Calculated results with some random noise added

Within approximate r2SCAN, Se_Ge–V_Ge pair [-2] in germanium is found to have a rate-limiting migration barrier (in all three dimensions) of 1.62 eV.